Predictions of a model fitted to DFT for materials that may not exist

KHgF3(110) [Pm-3m] contacted by Pd7Se4(100) [P21212] / ML-r²SCAN+rVV10 with HSE06 band edges (remark: this method failed a lab check) / Φ_Bn 0.54 eV
PbTiO3(110) [Pm-3m] contacted by RhSi(110) [P213], fit 4 / ML-r²SCAN+rVV10 with HSE06 band edges (remark: this method failed a lab check) / Φ_Bn 0.18 eV
YN(100) [Fm-3m] contacted by ZrC(100) [Fm-3m] / ML-r²SCAN+rVV10 with HSE06 band edges (remark: this method failed a lab check) / Φ_Bn 0.14 eV
La2SiO5(100) [P21/c] contacted by NiSi(001) [Pnma] / ML-r²SCAN+rVV10 with HSE06 band edges (remark: this method failed a lab check) / Φ_Bn 1.96 eV
YFeO3(110) [Pnma] contacted by Zr(10-10) [P63/mmc] / ML-r²SCAN+rVV10 with HSE06 band edges (remark: this method failed a lab check) / Φ_Bn 0.76 eV
SrMoO4(001) [I41/a] contacted by InBi(001) [P4/nmm] / ML-r²SCAN+rVV10 with HSE06 band edges (remark: this method failed a lab check) / Φ_Bn 1.32 eV
LaFeOS(001) [P4/nmm] contacted by InTe(100) [Fm-3m] / ML-r²SCAN+rVV10 with HSE06 band edges (remark: this method failed a lab check) / Φ_Bn 1.08 eV
CdS(110) [F-43m] contacted by Bi3Se4(0001) [R-3m] / ML-r²SCAN+rVV10 with HSE06 band edges (remark: this method failed a lab check) / Φ_Bn 0.53 eV
P63/mmc V2AlC(0001) on P31c Ge3N4(10-10) / ML-r²SCAN+rVV10 with HSE06 band edges (remark: this method failed a lab check) / Φ_Bn 1.18 eV
NiSi3P4(100) [I-42m] contacted by V3Sb(100) [Pm-3n], fit 2 / ML-r²SCAN+rVV10 with HSE06 band edges (remark: this method failed a lab check) / Φ_Bn 0.60 eV
InGaP2(001) [P-4m2] [zincblende (100)] contacted by Ni3S2(10-11) [R32] / ML-r²SCAN+rVV10 with HSE06 band edges (remark: this method failed a lab check) / Φ_Bn 1.16 eV
MoS2(0001) [R3m] contacted by Zr5Si3(0001) [P63/mcm] / ML-r²SCAN+rVV10 with HSE06 band edges (remark: this method failed a lab check) / Φ_Bn 0.56 eV
P6/mmm LaCu2(10-11) on F-43m ZnSe(110) / ML-r²SCAN+rVV10 with HSE06 band edges (remark: this method failed a lab check) / Φ_Bn 0.66 eV
Pm-3m PdCu3(110) on P63mc ScN(0001)A, fit 2 / ML-r²SCAN+rVV10 with HSE06 band edges (remark: this method failed a lab check) / Φ_Bn 1.84 eV
P63/mmc Hf(0001) on Cc Cu2SiS3(010) / ML-r²SCAN+rVV10 with HSE06 band edges (remark: this method failed a lab check) / Φ_Bn 1.12 eV
SiO2(110) [I-42d] contacted by Pt2Si(112) [I4/mmm], fit 4 / ML-r²SCAN+rVV10 with HSE06 band edges (remark: this method failed a lab check) / Φ_Bn 3.87 eV